compound; symmetry; case; functional; remark; result
Hf3Si2N6 (02-21); R-3m, no. 166; -; ML-r2SCAN meta-GGA; -; electron work function 3.63 eV
BaHf4CZn4; R-3m; (0001) surface; ML-RPBE; -; N adsorption energy (RPBE) -0.47 eV
BaTiO3–Ba0.5Ca0.5Zr0.25Hf0.75O3 heterointerface, coherently strained to (001)-oriented SrTiO3; -; -; an ML model of a dielectric-dependent hybrid + spin-orbit coupling; this method failed a lab check; barrier height for electrons going from BaTiO3 to Ba0.5Ca0.5Zr0.25Hf0.75O3 1.88 eV
Sc3Bi2B3O12; C2/c; -; ML-r2SCAN meta-GGA; -; effective mass of electrons 1.90 m_e
Rb3BPtAu3Br; P2_1, no. 4; -; ML-HSE06 hybrid DFT; -; predicted E_gap 0.89 eV
Ba4Al2Ga4Se8S5; P4/mbm; -; ML-r²SCAN+rVV10; without LO-TO splitting; highest-frequency Γ mode without LO–TO splitting 462 cm⁻¹
Ca4Zn4Si8Se3O21; P-1; neutral O vacancy, O-rich; ML-r2SCAN meta-GGA; -; E_form 5.29 eV
Cd solute in Au at 450 K; -; -; ML-r2SCAN meta-GGA; -; ΔG_seg (bulk → GB) -0.24 eV